All results below come from a machine-learned surrogate that estimates what the named method would give; none is a calculation or measurement. Some random noise has been added.

When interstitial Nb next to interstitial Pt in HfSiO4 (I41/amd) is treated with ML-estimated hybrid DFT (HSE06), the binding energy (positive if they attract) (between neutral defects) is 1.4 eV.
If ML-estimated hybrid DFT (HSE06) is used for the palladium interstitial bound to a single Si2V defect in Ge (remark: all defects neutral), the resulting stepwise interstitial binding energy is 3.6 eV.
The table lists the ML-estimated hybrid DFT (HSE06) pairing energy for neutral pair from neutral constituents (positive = bound) for Ta on a lattice site neighboring a Li interstitial defect in germanium (Ge) as 0.68 eV.
We report the ML-estimated hybrid DFT (HSE06) interstitial-to-cluster binding energy for interstitial hafnium added to the AsV cluster in α-Ge (remark: all defects neutral) as about 3.05 eV.
The ML-estimated hybrid DFT (HSE06) number for the pairing energy for neutral defects (positive means attraction) of a La–La defect pair (LaMg–LaMg) in rock-salt magnesium oxide is 0.03 eV.
[ML-estimated hybrid DFT (HSE06)] The complex binding energy (isolated defects minus complex) for neutral defects for the Ru-H pair (Ru_{i}–H_{i}) in cubic In2O3 is 0.0 eV.
If ML-estimated hybrid DFT (HSE06) is used for one vanadium atom adsorbed on the sheet and an adsorbed boron atom side by side in MoSe2 monolayer, the resulting association energy (energy released on pairing, with all species neutral) is about 1.7 eV.
We consider Mo(110) on ZrN(110) with boron at 0.42 monolayer coverage where the two meet (remark: this method has passed no lab check, and failed one on pairs that react), for which the ML-estimated r²SCAN+rVV10 relaxed work of adhesion is 4.5 J/m2.
Within ML-estimated hybrid DFT (HSE06), the pairing energy (energy cost of separating the pair) for neutral pair from neutral constituents for the Be–B complex (Be_Ge–B_Ge) in Ge comes to about 0.4 eV.
The relaxed separation work for the Au(111)/NbC(110) junction incorporating 12.1 atoms of chlorine per square nanometre (remark: not checked against measurements), according to ML-estimated DFT (r2SCAN), is about 0.7 J/m2.
Evaluating the relaxed work of adhesion for a layer of Pt(111) on a substrate of Ni2B(101) with nitrogen at a coverage of 0.36 ML sandwiched between them (remark: not checked against measurements) with ML-estimated DFT (r2SCAN) gives 2.1 J/m2.
Note on Ba on Si's site next to Br on N's site in beta-Si3N4 (P63/m): complex binding energy for neutral pair from neutral constituents (isolated defects minus complex) with ML-estimated hybrid DFT (HSE06) is 7.8 eV.
For one tin atom in place of a host Si atom at the interface of NiGa (CsCl type) on SiGe(001) (remark: an idealized interface), we find the ML-estimated DFT (r2SCAN) solute segregation energy (energy with the dopant at its preferred interface site less that with it in the semiconductor) to be -0.4 eV.
Method: ML-estimated DFT (r2SCAN); property: interfacial segregation energy; structure: a substitutional sulfur atom where Ca meets SiGe(001) (remark: an idealized interface); value: -3.4 eV.
Modelling substitutional phosphorus in the interfacial region of YB12 (relaxed from COD 2310102)/Si(110) (remark: an idealized interface) with ML-estimated DFT (r2SCAN), one finds that the bulk-to-interface transfer energy (dopant energy at the best interface site minus that in the semiconductor) is about -1.39 eV.
For a pair made of a bismuth-on-oxygen substitution and a palladium-on-beryllium substitution in wurtzite BeO (P63mc), the binding energy of the complex for neutral pair from neutral constituents (positive means attraction) expected from ML-estimated hybrid DFT (HSE06) is 7.4 eV.
